Provenance: each value below was estimated by a machine-learned model emulating the named method, and none was calculated or measured. Some random noise has been added.

If you need the relaxed interfacial work of separation for the Ir(001)/ZrO2(-111) (baddeleyite structure) stack with a sheet density of 3.4e14 Cr atoms per cm² between the layers (remark: not checked against measurements), ML-predicted r2SCAN gives 1.3 J m⁻².
The ML-predicted HSE06 prediction for the binding energy (positive = bound) for neutral pair from neutral constituents of a N self-interstitial next to a Pt interstitial in gallium nitride is 2.6 eV.
Q: What is the ML-predicted HSE06 capture energy (drop in energy on adding one neutral interstitial to the neutral cluster) for the complex formed when Pt at an interstitial site joins a vacant site bordered by two P in substitutional positions in diamond-cubic Ge (Fd-3m, #227)? A: about 3.9 eV.
What does ML-predicted HSE06 give for the binding energy Eb (energy released on pairing) for neutral pair from neutral constituents of La(Ce)-B(i) in ceria (CeO2) (Fm-3m, No. 225)? about 1.37 eV.
Density functional theory with ML-predicted r2SCAN puts the interfacial work of separation for Sn(100) deposited over 9.4 atoms/nm² of Si on TiSi2(001) (C54 structure) (remark: not checked against measurements) at about 0.83 J m⁻².
The entry for one Fe atom in an interstitial position at the interface between Er5Si3 (Mn5Si3 type) and Si(001) (remark: an idealized interface) records the ML-predicted r2SCAN interfacial segregation energy as -1.79 eV.
With exchange and correlation described by ML-predicted r2SCAN+rVV10, the relaxed interfacial work of separation for the Cr(110)-on-TiB(101) (FeB type) interface carrying N at a dose of 1.2e15 cm^-2 (remark: this method has passed no lab check, and failed one on pairs that react) is about 3.1 J m⁻².
For a Na–Mg defect pair (Na_i–Mg_Hf) in monoclinic HfO2, ML-predicted HSE06 gives the Eb (energy released on pairing) for neutral pair from neutral constituents as 5.5 eV.
The ML-predicted HSE06 stepwise interstitial binding energy for an interstitial O atom held at the GaV cluster in Ge (germanium) (remark: all defects neutral) is about 2.5 eV.
In this work, the relaxed work of adhesion for a layer of Li(110) on a substrate of B-terminated TiB2(0001) (aluminium diboride type) with a sheet density of 8.8e14 O atoms per cm² sandwiched between them (remark: not checked against measurements) at the ML-predicted r2SCAN level is 0.19 J m⁻².
When As on La's site next to interstitial Cu in hexagonal La2O3 (P-3m1) is treated with ML-predicted HSE06, the pair binding energy (positive means attraction) for neutral pair from neutral constituents is 1.9 eV.
ML-predicted r2SCAN puts the solute segregation energy (energy with the dopant at its preferred interface site less that with it in the semiconductor) for Te occupying one Si site at an interface site in the W/Si(111) stack (remark: an idealized interface) at -1.8 eV.
Q: What is the ML-predicted HSE06 binding energy (positive if they attract) (between neutral defects) for a defect pair of a C-on-Se substitution and an O-on-Se substitution in 2H-tungsten diselenide? A: -0.6 eV.
Property: interface segregation energy; system: a single P atom replacing Si located at the Si(001)/TaS2 boundary (remark: an idealized interface); ML-predicted r2SCAN value: -0.87 eV.
The work of separation that ML-predicted r2SCAN+rVV10 assigns to the Bi(0001)-on-TaN-terminated TaN(10-11) (tungsten carbide structure) interface carrying B at a coverage of 0.83 ML (remark: this method has passed no lab check, and failed one on pairs that react) is about 1.0 J m⁻².
Question: For the Mo(110)-on-LaScO3(001) (orthorhombic perovskite type) interface carrying N at an areal density of 8.6 nm^-2 (remark: this method failed a lab check: a work of adhesion's change between two substrates), what is the relaxed separation energy per unit area in ML-predicted r2SCAN+rVV10? Answer: 1.6 J m⁻².
The solute segregation energy (energy with the dopant at its preferred interface site less that with it in the semiconductor) for one Nb atom in an interstitial position at an interface site in the ScPt3/Si(111) stack (remark: an idealized interface), according to ML-predicted r2SCAN, is -1.80 eV.
Modelling the PdSn3 (relaxed from COD 1536193)/Si(001) heterointerface hosting Te occupying one Si site (remark: an idealized interface) with ML-predicted r2SCAN, one finds that the segregation energy (final minus initial energy as the dopant leaves the semiconductor interior for the best interface site) is -2.0 eV.
